Please note that all values here are machine-learned estimates of the indicated method's results, not actual calculations or measurements. Some random noise has been added.

This section concerns Sn on a host lattice site at the TiN/Si(110) interface (remark: an idealized interface), whose interface segregation energy (lowest-energy interface site minus semiconductor bulk site) in ML-predicted r2SCAN is about -0.8 eV.
The ML-predicted r2SCAN functional places the interfacial dopant segregation energy for substitutional Sb on the Si site at the interface of Au3Cu (relaxed from COD 1510492) on Si(001) (remark: an idealized interface) at -0.78 eV.
Applied to one C atom in place of a host Si atom at the junction of Ir2Si and Si(110) (remark: an idealized interface), ML-predicted r2SCAN gives the interfacial segregation energy (energy at the preferred interface site, taking the semiconductor interior as zero) as -0.4 eV.
For the interface segregation energy (referenced to the dopant inside the semiconductor, negative if the best interface site attracts it) of Li at an interstitial site at the buried interface of W-covered Si(001) (remark: an idealized interface), ML-predicted r2SCAN yields -1.07 eV.
ML-predicted r2SCAN predicts the interface segregation energy (referenced to the dopant inside the semiconductor, negative if the best interface site attracts it) for the Nb interstitial at the interface that Si(110) forms with Sn (white tin) (remark: an idealized interface) to be -1.5 eV.
The entry for one As atom in place of a host Si atom at the interface between Ti and SiGe(001) (remark: an idealized interface) records the ML-predicted r2SCAN interface segregation energy (lowest-energy interface site minus semiconductor bulk site) as -1.65 eV.
